# Surrogate-model predictions for materials that may not exist (not first-principles results)

[ML-r2SCAN meta-GGA] ErAs/GaSb(001) contact: interface energy = 0.74 J/m²
[ML-r2SCAN meta-GGA] SrGe on H-terminated diamond(001): interface energy = 0.71 J/m²
[ML-r2SCAN meta-GGA] ScIn3 on BAs(001): interface energy = 0.36 J/m²
[ML-r2SCAN meta-GGA] NiSb/ZnS(001) contact: interface energy = 1.05 J/m²
[ML-r2SCAN meta-GGA] NiP/4H-SiC(0001) contact: interface energy = 1.61 J/m²
[ML-r2SCAN meta-GGA] ScRh on AlP(110): interface energy = 0.59 J/m²
[ML-r2SCAN meta-GGA] MgPd on AlGaN2(0001): interface energy = 1.49 J/m²
[ML-r2SCAN meta-GGA] HfSn/β-Ga₂O₃(010) contact: interface energy = -1.73 J/m²
[ML-r2SCAN meta-GGA] Nb₃Ga₂/N-terminated diamond(001) contact: interface energy = 2.91 J/m²
[ML-r2SCAN meta-GGA] ScRe₂/AlN(101̄0) contact: interface energy = 2.11 J/m²
[ML-r2SCAN meta-GGA] Au₃Cu/CdSe(0001̄) contact: interface energy = 0.62 J/m²
[ML-r2SCAN meta-GGA] VNi2Ga on β-Ga2O3(-201): interface energy = 1.26 J/m²
[ML-r2SCAN meta-GGA] GdSi₂/GaN(0001̄) contact: interface energy = 0.23 J/m²
[ML-r2SCAN meta-GGA] LaIr₂/Cd₂SeTe(110) contact: interface energy = -0.04 J/m²
[ML-r2SCAN meta-GGA] Hf₅Si₃/AlGaN₂(101̄0) contact: interface energy = 0.70 J/m²
[ML-r2SCAN meta-GGA] LaIr₅/In₂AsP(001) contact: interface energy = -0.67 J/m²
[ML-r2SCAN meta-GGA] VCoSi/Si(111) contact, with S segregation: interface energy = 1.13 J/m²
[ML-r2SCAN meta-GGA] LaPd5 on AlP(001): interface energy = 0.00 J/m²
[ML-r2SCAN meta-GGA] TiSb/Ge(001) contact: interface energy = 0.68 J/m²
[ML-r2SCAN meta-GGA] Nb₄N₅/Ga₂AsSb(110) contact: interface energy = 1.58 J/m²
[ML-r2SCAN meta-GGA] Hf₂Ni/AlGaN₂(0001) contact: interface energy = -1.52 J/m²
[ML-r2SCAN meta-GGA] TiIr/6H-SiC(0001) contact: interface energy = 1.41 J/m²
[ML-r2SCAN meta-GGA] Hf₂Ga₃/InGaAs₂(110) contact: interface energy = 0.78 J/m²
[ML-r2SCAN meta-GGA] ErSb/AlSb(110) contact: interface energy = 0.67 J/m²